Approximate values from a learned model:

With ML-r²SCAN and r²SCAN+rVV10, we obtain for orthorhombic AgBi$_{2}$ScS$_{5}$ [Cmc2$_{1}$, no. 36] a static dielectric constant of 39.0.